Values estimated by a neural network for materials that may not exist

Y₂Hf₃Cu₇Si₇ [P1] was studied in ML-r2SCAN, where its σ_abs/V for a small spherical nanoparticle in water at λ = 700–1350 nm equals 4.72 μm²/μm³.
Sc₃Ti₄Cu₇AgIr₃ [Cm] was studied in ML-r2SCAN, where its σ_abs/V for a small spherical nanoparticle in water at λ = 700–1350 nm equals 4.88 μm²/μm³.
Mn3Au5 [I4/mmm] was studied in ML-r2SCAN, where its σ_abs/V for a small spherical nanoparticle in water at λ = 700–1350 nm equals 5.90 μm²/μm³.
Within ML-r2SCAN, Au3AsMg [Pmmn] is found to have a σ_abs/V for a small spherical nanoparticle in water at λ = 700–1350 nm of 4.66 μm²/μm³.
Within ML-r2SCAN, Sr₂Ca₂In₂B [I4₁/amd] is found to have a σ_abs/V for a small spherical nanoparticle in water at λ = 700–1350 nm of 6.75 μm²/μm³.
GeNi₂CuN [Pmma] was studied in ML-r2SCAN, where its σ_abs/V for a small spherical nanoparticle in water at λ = 700–1350 nm equals 6.80 μm²/μm³.
Within ML-r2SCAN, BaRh₄Zn₂Si [P6̄] is found to have a σ_abs/V for a small spherical nanoparticle in water at λ = 700–1350 nm of 5.47 μm²/μm³.
Ga₂Si₃Ag₂Ir₃Pd₃N₂ [Pnma] was studied in ML-r2SCAN, where its σ_abs/V for a small spherical nanoparticle in water at λ = 700–1350 nm equals 5.44 μm²/μm³.
LiHfMg₅Co₂Pd₂ [Pmc2₁] was studied in ML-r2SCAN, where its σ_abs/V for a small spherical nanoparticle in water at λ = 700–1350 nm equals 4.46 μm²/μm³.
SrPt₅Al₂ [Immm] was studied in ML-r2SCAN, where its σ_abs/V for a small spherical nanoparticle in water at λ = 700–1350 nm equals 5.03 μm²/μm³.
Within ML-r2SCAN, Sr22Mg4Zr4TaCo6Si20 [P-1] is found to have a σ_abs/V for a small spherical nanoparticle in water at λ = 700–1350 nm of 4.72 μm²/μm³.
Within ML-r2SCAN, Y₂AuIn₈ [P4/mmm] is found to have a σ_abs/V for a small spherical nanoparticle in water at λ = 700–1350 nm of 3.51 μm²/μm³.
Within ML-r2SCAN, ordered Hf₁.₅Zr₁.₅TaRu₄ [R3̄m] is found to have a σ_abs/V for a small spherical nanoparticle in water at λ = 700–1350 nm of 4.40 μm²/μm³.
Within ML-r2SCAN, CaAlTiFe₂ [I4̄m2] is found to have a σ_abs/V for a small spherical nanoparticle in water at λ = 700–1350 nm of 5.33 μm²/μm³.
La₂NiMo₃Ga₄ [P4̄m2] was studied in ML-r2SCAN, where its σ_abs/V for a small spherical nanoparticle in water at λ = 700–1350 nm equals 4.16 μm²/μm³.
CoRuNiGa [I4̄m2] was studied in ML-r2SCAN, where its σ_abs/V for a small spherical nanoparticle in water at λ = 700–1350 nm equals 4.16 μm²/μm³.